Estimates, from a fitted model

Columns: ML-estimated elastic stiffness constant C11 [GPa]; ML-estimated Debye temperature [kelvin]; ML-estimated formation enthalpy [eV/atom]; ML-estimated modulus of rigidity [GPa]
W₃As₃.₈Te₃.₂: 160 243 -0.17 47.2
Te₀.₉₆S₀.₀₄: 33 150 -0.01 15.4
Cr-Pt compound Cr₂.₆Pt₁.₄: 320 372 -0.18 100
LiClO₃ (lithium chlorate): 52 352 -0.78 15.5
Mg0.95Sc0.05 (space group P63/mmc): 67 405 -0.01 20.9
F3Y7: 110 294 -1.79 33.9
ErH₃S₃ (space group P6₃/m): 57 289 -0.98 19.8
Li₉Al₂H₁₅ (lithium aluminum hydride): 56 723 -0.34 27.7